Sc8Cu3N4O4 (Immm)
functional: ML-PBEsol
bulk modulus B: 174 GPa

Co2FeGe (Fm-3m), neutral Co vacancy, Co-rich
functional: ML-r2SCAN
defect formation enthalpy ΔH_f: 0.6 eV

CaSnO3/BaHfS3 interface, coherently strained to (001)-oriented PrScO3
functional: an ML model of a dielectric-dependent hybrid + SOC
remark: this method failed a lab check
ΔE_v (first layer relative to the second layer): -0.6 eV

La3Ga2Se7 (P3), (01-11) surface
functional: ML-r2SCAN+rVV10
surface energy σ: 0.6 J m⁻²

In–Sb–Se glass (7 at.% In, 11 at.% Sb and 82 at.% Se)
functional: ML-r2SCAN+rVV10
remark: a learned potential made the glass
Young modulus: 17 GPa

Mg(0001)–1L PtS2 interface
functional: ML-r2SCAN+rVV10 with HSE06 band edges
remark: this method failed a lab check
n-type Schottky barrier: 1.2 eV

RuAl(110)/Ta2O5(100) interface
functional: ML-r2SCAN+rVV10
remark: this method failed a lab check
separation work: 1.3 J m⁻²

Mo2O4(As2O7) (Pnma), Ca in an interstitial position
functional: ML-HSE06
remark: further charges may be stable
charge-state transition level (1+/0) referenced to the VBM: 3.6 eV